# Surrogate-model predictions for possibly hypothetical materials

Compound  Space group  Method  Remark  Result
AgNbO3  R3c  ML-r2SCAN  -  hole mass 3.6 m_e
GaAs0.125Sb0.875/In0.5Al0.5P0.3125Sb0.6875 on GaSb(001)  -  ML-HSE06 with spin–orbit coupling  this method failed a lab check  hole barrier from the first layer into the second 0.36 eV